Values estimated by a neural network for materials that may not exist

Within ML-DFT (r2SCAN), La5Ag4In in #123 is found to have a spectral reflectance R(λ) at 550 nm of 54.8 %. Within ML-DFT (r2SCAN), Y2GaSnGe4Pd2 in #26 is found to have a spectral reflectance R(λ) at 550 nm of 57.5 %. Within ML-DFT (r2SCAN), La2In5Zn12 in #166 is found to have a spectral reflectance R(λ) at 550 nm of 72.8 %. Within ML-DFT (r2SCAN), NbMg8Ni4 in #129 is found to have a spectral reflectance R(λ) at 550 nm of 58.8 %. Within ML-DFT (r2SCAN), Cr2AuC MAX phase is found to have a spectral reflectance R(λ) at 550 nm of 53.7 %. Ta2Fe9Zn in #123 was studied in ML-DFT (r2SCAN), where its spectral reflectance R(λ) at 550 nm equals 58.5 %. Within ML-DFT (r2SCAN), CuSiTe in #29 is found to have a spectral reflectance R(λ) at 550 nm of 48.1 %. Within ML-DFT (r2SCAN), CaZn6Ga2 in #123 is found to have a spectral reflectance R(λ) at 550 nm of 66.4 %. Within ML-DFT (r2SCAN), Zr2Pd9Sb in #123 is found to have a spectral reflectance R(λ) at 550 nm of 59.2 %. Within ML-DFT (r2SCAN), Ca2YZn4Ge4 in Immm is found to have a spectral reflectance R(λ) at 550 nm of 46.6 %. Within ML-r²SCAN+rVV10, NiTeF2 in P2/c is found to have a spectral reflectance R(λ) at 550 nm of 63.9 %. Within ML-DFT (r2SCAN), Ta8Nb35Cr28Ni in #12 is found to have a spectral reflectance R(λ) at 550 nm of 59.1 %. Within ML-r²SCAN+rVV10, YSe5 in #63 is found to have a spectral reflectance R(λ) at 550 nm of 54.3 %. BaNi2GeP in Cm was studied in ML-DFT (r2SCAN), where its spectral reflectance R(λ) at 550 nm equals 43.7 %. Zr4C2BiSb in P-6m2 was studied in ML-DFT (r2SCAN), where its spectral reflectance R(λ) at 550 nm equals 51.2 %. MgAu5Zn6 in #71 was studied in ML-DFT (r2SCAN), where its spectral reflectance R(λ) at 550 nm equals 74.5 %.